Estimates for ideal, clean interfaces

## cesium(100) deposited on holmium monosulfide (100)
ML-r²SCAN+rVV10 results
work per unit area to separate the interface into two free surfaces: 0.47 J/m^2

## BaMg₂P₂(0001) deposited on hexagonal gallium nitride (0001)A
ML-r²SCAN+rVV10 results
work per unit area to separate the interface into two free surfaces: 2.16 J/m^2

## I4/mcm Ta2B(101) on R-3m Bi2Te2S(0001)
ML-r²SCAN+rVV10 results
remark: this method failed a lab check: work of separation
work per unit area to separate the interface into two free surfaces: 1.87 J/m^2

## P63/mmc C(0001) on Pnma Sr2Ge(001)
ML-r²SCAN+rVV10 results
remark: this method failed a lab check: work of separation
work per unit area to separate the interface into two free surfaces: 0.63 J/m^2

## Fd-3m NdPt2(100) on Fm-3m Li2Te(110)
ML-r²SCAN+rVV10 results
remark: this method failed a lab check: work of separation
work per unit area to separate the interface into two free surfaces: 1.2 J/m^2

## Ti₃O(10-10) deposited on hexagonal cobalt(10-11)
ML-r²SCAN+rVV10 results
work per unit area to separate the interface into two free surfaces: 4.3 J/m^2

## F-43m NiMnSb(111) on P4/mmm K2PdCl4(201)
ML-r²SCAN+rVV10 results
remark: this method failed a lab check: work of separation
work per unit area to separate the interface into two free surfaces: 1.23 J/m^2

## praseodymium(0001) deposited on RbSmO₂(0001)
ML-r²SCAN+rVV10 results
remark: this method failed a lab check: work of separation
work per unit area to separate the interface into two free surfaces: 0.27 J/m^2

## sodium chloride (110) deposited on zinc monoarsenide (010)
ML-r²SCAN+rVV10 results
work per unit area to separate the interface into two free surfaces: 0.38 J/m^2

## niobium monoboride (001) deposited on beryllium selenide (110)
ML-r²SCAN+rVV10 results
remark: this method failed a lab check: work of separation
work per unit area to separate the interface into two free surfaces: 1.34 J/m^2

## lanthanum monoselenide (100) deposited on zinc gallium telluride (100)
ML-r²SCAN+rVV10 results
remark: this method failed a lab check: work of separation
work per unit area to separate the interface into two free surfaces: 0.91 J/m^2

## Li₂PdO₂(001) deposited on ruthenium diarsenide (010)
ML-r²SCAN+rVV10 results
work per unit area to separate the interface into two free surfaces: 0.44 J/m^2

## thorium monotelluride (110) deposited on ruthenium ditelluride (110)
ML-r²SCAN+rVV10 results
remark: this method failed a lab check: work of separation
work per unit area to separate the interface into two free surfaces: 2.15 J/m^2

## AlB2-type yttrium disilicide (11-20) deposited on Ir₂Si(001)
ML-r²SCAN+rVV10 results
work per unit area to separate the interface into two free surfaces: 3.36 J/m^2

## Fd-3m LaRu2(111) on Pmmn Cu3Sn(100)
ML-r²SCAN+rVV10 results
work per unit area to separate the interface into two free surfaces: 2.34 J/m^2

## silver(111) on Sr-terminated strontium molybdate(IV) (001)
ML-r²SCAN+rVV10 results
remark: this method has passed no lab check, and failed one on pairs that react
reversible work per unit area to separate the interface into two free surfaces: 1.06 J/m^2

## Ti₃O(10-10) deposited on HoTl(111)
ML-r²SCAN+rVV10 results
work per unit area to separate the interface into two free surfaces: 2.79 J/m^2

## zirconium dihydride (101) deposited on neodymium monotelluride (100)
ML-r²SCAN+rVV10 results
work per unit area to separate the interface into two free surfaces: 1.13 J/m^2

## trinickel diselenide (10-11) deposited on actinium oxide (0001)
ML-r²SCAN+rVV10 results
remark: this method failed a lab check: work of separation
work per unit area to separate the interface into two free surfaces: 1.03 J/m^2

## copper germanide (100) deposited on pentavanadium trisilicide (101)
ML-r²SCAN+rVV10 results
work per unit area to separate the interface into two free surfaces: 3.3 J/m^2

## Pd(001) on MgTiO3(10−14) (ilmenite structure)
ML-r²SCAN+rVV10 results
remark: this method failed a lab check: a work of adhesion's change between two substrates
reversible work per unit area to separate the interface into two free surfaces: 1.12 J/m^2

## Fm-3m Cs2PbCl6(110) on Fm-3m PbSe(110)
ML-r²SCAN+rVV10 results
work per unit area to separate the interface into two free surfaces: 0.68 J/m^2

## vanadium phosphide (10-10) deposited on copper indium telluride (001)
ML-r²SCAN+rVV10 results
remark: this method failed a lab check: work of separation
work per unit area to separate the interface into two free surfaces: 1.59 J/m^2

## antimony(0001) on TiAl-terminated Ti₃AlC(111)
ML-r²SCAN+rVV10 results
remark: this method has passed no lab check, and failed one on pairs that react
reversible work per unit area to separate the interface into two free surfaces: 1.89 J/m^2

## zinc telluride (111)A deposited on KSmS₂(0001)
ML-r²SCAN+rVV10 results
work per unit area to separate the interface into two free surfaces: 0.29 J/m^2

## zirconium(0001) deposited on ThIr₅(10-10)
ML-r²SCAN+rVV10 results
work per unit area to separate the interface into two free surfaces: 5.51 J/m^2

## copper(001) on sodium tantalate (010)
ML-r²SCAN+rVV10 results
remark: this method failed a lab check: a work of adhesion's change between two substrates
reversible work per unit area to separate the interface into two free surfaces: 0.66 J/m^2

## molybdenum trioxide (100) deposited on BaMg₂P₂(0001)
ML-r²SCAN+rVV10 results
work per unit area to separate the interface into two free surfaces: 1.05 J/m^2

## RbPrSe₂(10-14) deposited on iron monosilicide (110)
ML-r²SCAN+rVV10 results
work per unit area to separate the interface into two free surfaces: 1.02 J/m^2

## I4/m Nb5Te4(110) on Cmcm HfSi2(001)
ML-r²SCAN+rVV10 results
work per unit area to separate the interface into two free surfaces: 1.75 J/m^2

## titanium diantimonide (110) deposited on cadmium diarsenide (110)
ML-r²SCAN+rVV10 results
remark: this method failed a lab check: work of separation
work per unit area to separate the interface into two free surfaces: 0.95 J/m^2

## copper(111) on calcium molybdate (112)
ML-r²SCAN+rVV10 results
remark: this method failed a lab check: a work of adhesion's change between two substrates
reversible work per unit area to separate the interface into two free surfaces: 0.7 J/m^2